formula & space group & case & functional & remark & result \\
\hline
trigonal Co₂AlSi₂(0001) on chalcopyrite-type CuPN₂(110) & - & - & ML-r2SCAN+rVV10 & this method failed a lab check & work of separation 2.29 J/m² \\
gallium arsenide/Al₀.₂₅Ga₀.₇₅As₀.₄₃₇₅P₀.₅₆₂₅ heterojunction grown on AlP(001) & - & - & ML-HSE06+SOC & this method failed a lab check & electron barrier from the first layer into the second -0.03 eV \\
La₆CN₂ & C2/m, #12 & - & ML-r2SCAN+rVV10 & - & shear modulus 14.3 GPa \\
amorphous Se52Ni28Al20 oxide & - & - & ML-r2SCAN meta-GGA & a learned potential made the glass & static dielectric constant 8.2 \\
Na4(HNO3)3(NO3)4 & P1 & - & ML-r2SCAN+rVV10 & - & bulk modulus 19.0 GPa \\
ScAlFe₄(110) surface & F4̄3m, #216 & - & ML-r2SCAN meta-GGA & - & work function 3.90 eV \\
MgBeTe2 & I-42d & interstitial H & an ML model of the study of a defect (r2SCAN+rVV10, against HSE06's band edges) & further charges may be stable & defect's formation energy in mid-gap, under the growth that favours it 1.59 eV \\
NaPdPtO4 & Imma & - & ML-r2SCAN meta-GGA & - & hole mass 3.20 m_e \\
HgAsP & P41212 & - & ML-r2SCAN meta-GGA & without LO-TO splitting & highest zone-center phonon 388 cm⁻¹ \\
HgₓZn₁₋ₓS (x = 0.3125)/Al₀.₁₈₇₅Ga₀.₈₁₂₅As₀.₈₇₅P₀.₁₂₅ heterojunction grown on GaAs(001) & - & - & ML-HSE06+SOC & this method failed a lab check & hole barrier from the first layer into the second -0.95 eV \\
InₓAl₁₋ₓAs (x = 0.4375)/InAs₁₋ₓPₓ (x = 0.1875) heterojunction grown on InP(110) & - & - & ML-HSE06+SOC & this method failed a lab check & electron barrier from the first layer into the second -0.58 eV \\
Ba₂MnHfS₅ & Cmc2₁, #36 & - & ML-r2SCAN meta-GGA & - & hole mass 5.4 m_e \\
CsCuB₄Au₃₂Se₉S₁₅ & P1̄, #2 & 300 K & ML-r2SCAN meta-GGA & - & isotopically pure lattice thermal conductivity 0.53 W/(m K) \\
Ba₅Ca₃Mg₂Sn₆Te₁₆ & P2/m, #10 & 300 K & ML-r2SCAN+rVV10 & - & isotopically pure lattice thermal conductivity 0.81 W/(m K) \\
Rb₃Li₂Ta₅O₁₅ & P4bm, #100 & - & ML-HSE06 hybrid DFT & - & estimated band gap 4.16 eV \\
Ca₂Gd₂NiOs & Cmme, #67 & - & ML-r2SCAN+rVV10 & - & estimated band gap 0.00 eV \\
Ga₁₂Al₃BP₁₆ & I4̄3m, #217 & missing boron atom & ML-HSE06 hybrid DFT & further charges may be stable & transition level above valence band (0/-1) 0.98 eV \\
InSiTe₃ & C2/m, #12 & tellurium-site fluorine & ML-HSE06 hybrid DFT & further charges may be stable & transition level above valence band (+1/0) 1.03 eV \\
Ta₂Ni–Ga₂AsSb(001) interface & - & - & ML-r2SCAN meta-GGA & - & interface energy 0.70 J/m² \\
orthorhombic titanium monosilicide (110) on orthorhombic lead(II) oxide (100) & - & - & ML-r2SCAN+rVV10 & this method failed a lab check & work of separation 0.61 J/m² \\
Pa₃FeBi₂O₁₂ & I4₁/amd, #141 & - & ML-r2SCAN meta-GGA & - & shear modulus 65 GPa \\
amorphous Te-Ge-Sb-Se (30 at.% Ge, 21 at.% Sb and 18 at.% Se, balance Te) & - & - & ML-r2SCAN+rVV10 & a learned potential made the glass & density 5.46 g/cm³ \\
PbTiS₃ & I4/m, #87 & - & ML-DD-r2SCANH with spin-orbit coupling & - & estimated band gap 1.39 eV \\
C₂₂H₁₀O₄ & P1̄, #2 & nickel at an interstitial site & an ML model of the study of a defect (r2SCAN, against HSE06's band edges) & further charges may be stable & defect's formation energy in mid-gap, under the growth that favours it 2.25 eV \\